{"formula": "BaSe", "sg": "Fm-3m, #225", "xc": "ML-r²SCAN+rVV10", "effective mass of holes [mₑ]": 0.82}
{"formula": "RbNaGa2Br8", "sg": "R-3", "xc": "ML-r²SCAN+rVV10", "effective mass of holes [mₑ]": 7.0}
{"formula": "Sr3Bi2Se6", "sg": "R-3m, #166", "xc": "ML-r²SCAN+rVV10", "effective mass of holes [mₑ]": 0.83}
{"formula": "SrH16S5N4O20", "sg": "Cm", "xc": "ML-r2SCAN meta-GGA", "effective mass of holes [mₑ]": 23.1}